Estimates for ideal, clean interfaces

ML-estimated r²SCAN+rVV10 gives CoAl(110) on TaB(111) (CrB structure) (remark: this method has passed no lab check, and failed one on pairs that react) a work of separation of 4.17 J/m². ML-estimated r²SCAN+rVV10 gives YPt₃(100) on a CoGa(111) substrate a work of separation of 4.07 J/m². ML-estimated r²SCAN+rVV10 gives Ti₃O(0001) on a PrB₆(111) substrate a work of separation of 3.7 J/m². ML-estimated r²SCAN+rVV10 gives SrF₂(111) on a RbSmS₂(0001) substrate a work of separation of 0.15 J/m². ML-estimated r²SCAN+rVV10 predicts that Zr(101̄0) on an Ag₂F(011̄1) substrate has a work of separation of 3.54 J/m². ML-estimated r²SCAN+rVV10 predicts that LaS(100) on a NbIr₃(110) substrate has a work of separation of 2.84 J/m². ML-estimated r²SCAN+rVV10 predicts that Cu₂GeTe₃(101) on a Nb₃Au(111) substrate has a work of separation of 3.2 J/m². ML-estimated r²SCAN+rVV10 predicts that Hf₃AlN(001) on a Hf₃Ge₂(110) substrate has a work of separation of 3.37 J/m². ML-estimated r²SCAN+rVV10 gives P-3m1 SrMg2Sb2(10-11) on P63/m Si3N4(10-10) a work of separation of 1.67 J/m². ML-estimated r²SCAN+rVV10 gives Pd₃Te₂(010) on a SnF₄(001) substrate (remark: this method failed a lab check: work of separation) a work of separation of 0.46 J/m². ML-estimated r²SCAN+rVV10 gives TiAl₃(112) on a LiPd(101̄0) substrate a work of separation of 3.4 J/m². ML-estimated r²SCAN+rVV10 predicts that Hf₂S(0001) on a SiSe₂(110) substrate (remark: this method failed a lab check: work of separation) has a work of separation of 2.14 J/m². ML-estimated r²SCAN+rVV10 predicts that PbCl₂(001) on a PbSe(111) substrate has a work of separation of 0.34 J/m². ML-estimated r²SCAN+rVV10 gives La₂BiO₂(103) on a Nb₂GaC(0001) substrate a work of separation of 2.35 J/m². ML-estimated r²SCAN+rVV10 predicts that Pm-3m Ni3Ge(111) on P6222 NbGe2(0001) has a work of separation of 4.06 J/m². ML-estimated r²SCAN+rVV10 gives Ta₃B₂(110) on a Mo(110) substrate a work of separation of 6.83 J/m². ML-estimated r²SCAN+rVV10 predicts that NbSi₂(101̄0) on a HgF₂(110) substrate (remark: this method failed a lab check: work of separation) has a work of separation of 3.45 J/m². ML-estimated r²SCAN+rVV10 gives Ca₃Ti₂O₇(100) on a TlCl(100) substrate a work of separation of 0.41 J/m². ML-estimated r²SCAN+rVV10 predicts that R-3c LaCuO3(10-14) on P4/mbm Ta3B2(110) has a work of separation of 5.81 J/m². ML-estimated r²SCAN+rVV10 predicts that Ga₂AsP(001) [zincblende (100)] on a TiO₂(112) [I4₁/amd] substrate has a work of separation of 0.71 J/m². ML-estimated r²SCAN+rVV10 predicts that P63/mmc Ti2AlN(0001) on R-3m MgCN2(01-12) (remark: this method failed a lab check: work of separation) has a work of separation of 1.44 J/m². ML-estimated r²SCAN+rVV10 gives I4/mcm CoSn2(100) on Cmcm SrSn(010) a work of separation of 1.07 J/m². ML-estimated r²SCAN+rVV10 gives YRh₂(111) on a TiRu(110) substrate a work of separation of 3.45 J/m². ML-estimated r²SCAN+rVV10 gives Dy(101̄0) on a TaO₂(110) substrate a work of separation of 3.21 J/m². ML-estimated r²SCAN+rVV10 gives P63/mmc Re(10-10) on Fm-3m LaN(100) (remark: this method failed a lab check: work of separation) a work of separation of 2.39 J/m². ML-estimated r²SCAN+rVV10 gives SrO(100) on a BaBiO₃(101̄) substrate a work of separation of 0.65 J/m². ML-estimated r²SCAN+rVV10 predicts that Ce(111) on SrVO3(110) (cubic perovskite structure) (remark: this method has passed no lab check, and failed one on pairs that react) has a work of separation of 2.66 J/m². ML-estimated r²SCAN+rVV10 predicts that Fm-3m TiN(100) on P-3m1 Ti2O(10-10) has a work of separation of 3.6 J/m². ML-estimated r²SCAN+rVV10 predicts that TiSi₂(010) [Cmcm] on a CaF₂(110) substrate (remark: this method failed a lab check: work of separation) has a work of separation of 0.86 J/m². ML-estimated r²SCAN+rVV10 predicts that Ru(0001) on Li2O(111) (antifluorite structure) (remark: this method failed a lab check: a work of adhesion's change between two substrates) has a work of separation of 0.76 J/m². ML-estimated r²SCAN+rVV10 gives VRh₃(100) on a rhombohedral Ga₂O₃(101̄1) substrate (remark: this method failed a lab check: work of separation) a work of separation of 3.04 J/m². ML-estimated r²SCAN+rVV10 gives ScSe(100) on an orthorhombic BaTiO₃(100) substrate (remark: this method failed a lab check: work of separation) a work of separation of 2.13 J/m².